Estimated by a model fitted to DFT

estimated r2SCAN+rVV10 gives WO3(−101) with an Au(001) overlayer (remark: this method failed a lab check: a work of adhesion's change between two substrates) an ideal work of separation (W_sep) of 0.48 J/m².
estimated r2SCAN+rVV10 gives Pbcn V2C(010) on Pn-3m Ag2O(110) (remark: this method failed a lab check: work of separation) a separation work of 4.62 J/m².
estimated r2SCAN+rVV10 gives Co(0001) on Ru-ended RuSi(111) (caesium chloride structure) (remark: this method has passed no lab check, and failed one on pairs that react) an ideal work of separation (W_sep) of 3.61 J/m².
estimated r2SCAN+rVV10 gives orthorhombic V2MoO8(010)/orthorhombic Ag2BaSnSe4(010) a separation work of 0.49 J/m².
estimated r2SCAN+rVV10 gives cubic SrN2O6(110)/orthorhombic CaTiO3(100) a separation work of 0.63 J/m².
estimated r2SCAN+rVV10 gives I4/mcm TlInSe2(110) on P-3m1 La2O3(0001) a separation work of 0.52 J/m².
estimated r2SCAN+rVV10 gives ZnGa2O4(001) with a Mo(110) overlayer (remark: this method failed a lab check: a work of adhesion's change between two substrates) an ideal work of separation (W_sep) of 1.8 J/m².
estimated r2SCAN+rVV10 gives WB(112) with a Na(110) overlayer (remark: this method has passed no lab check, and failed one on pairs that react) an ideal work of separation (W_sep) of 1.48 J/m².
estimated r2SCAN+rVV10 gives monoclinic MoO2(100)/hexagonal ThNi2(10-11) a separation work of 2.23 J/m².
estimated r2SCAN+rVV10 gives cubic GaAs(110)/orthorhombic BiNbO4(010) a separation work of 0.4 J/m².
estimated r2SCAN+rVV10 predicts that cubic Pt(111)/cubic Cr(111) has a separation work of 5.33 J/m².
estimated r2SCAN+rVV10 gives tetragonal NbTe4(100)/rhombohedral BaNiF6(11-20) (remark: this method failed a lab check: work of separation) a separation work of 0.56 J/m².
estimated r2SCAN+rVV10 predicts that orthorhombic Sr3P4(100)/cubic InP(100) has a separation work of 1.65 J/m².
estimated r2SCAN+rVV10 predicts that tetragonal Mo2B(211)/hexagonal PdTe(0001) has a separation work of 3.36 J/m².
estimated r2SCAN+rVV10 gives orthorhombic Pb3O4(100)/cubic CdSe(110) a separation work of 0.37 J/m².
estimated r2SCAN+rVV10 gives trigonal CaIr2P2(10-10)/cubic CdTe(110) a separation work of 0.97 J/m².
estimated r2SCAN+rVV10 predicts that P6/mmm SrAg5(0001) on R-3m Sb(0001) has a separation work of 1.01 J/m².
estimated r2SCAN+rVV10 gives cubic LaMg(100)/orthorhombic Ga(111) a separation work of 2.7 J/m².
estimated r2SCAN+rVV10 gives cubic Co2FeAl(100)/cubic ZrOS(100) (remark: this method failed a lab check: work of separation) a separation work of 2.71 J/m².
estimated r2SCAN+rVV10 predicts that Fm-3m HfO2(111) on R-3m Ge4As2Te7(0001) has a separation work of 0.29 J/m².
estimated r2SCAN+rVV10 gives rhombohedral LiPb(10-11)/orthorhombic Ca2SiO4(100) (remark: this method failed a lab check: work of separation) a separation work of 1.17 J/m².
estimated r2SCAN+rVV10 predicts that hexagonal Hf5Si3(10-10)/orthorhombic YSi(010) has a separation work of 2.37 J/m².
estimated r2SCAN+rVV10 gives Fm-3m Ir2P(111) on I41/amd Sn(110) a separation work of 2.5 J/m².
estimated r2SCAN+rVV10 predicts that Ta2C(01−12) with a Fe(110) overlayer (remark: this method has passed no lab check, and failed one on pairs that react) has an ideal work of separation (W_sep) of 4.23 J/m².
estimated r2SCAN+rVV10 predicts that trigonal Zr5Te6(10-11)/tetragonal Cu2CdGeTe4(001) (remark: this method failed a lab check: work of separation) has a separation work of 0.64 J/m².
estimated r2SCAN+rVV10 gives orthorhombic BaZnF4(010)/tetragonal ZnSnAs2(101) a separation work of 0.38 J/m².
estimated r2SCAN+rVV10 gives orthorhombic SrCaGe(101)/orthorhombic OsP2(001) a separation work of 2.29 J/m².
estimated r2SCAN+rVV10 gives orthorhombic SrZrO3(010)/cubic CoAl2O4(100) a separation work of 2.34 J/m².
estimated r2SCAN+rVV10 gives cubic Li(110)/orthorhombic Cr3C2(100) a separation work of 2.42 J/m².
estimated r2SCAN+rVV10 gives P4/mbm Nb3B2(100) on Cmmm Ta5B6(010) a separation work of 6.87 J/m².
estimated r2SCAN+rVV10 gives rhombohedral YOF(01-12)/trigonal Er2O2Se(0001) a separation work of 1.92 J/m².
estimated r2SCAN+rVV10 predicts that orthorhombic NaAlF4(010)/orthorhombic OsSb2(110) has a separation work of 0.25 J/m².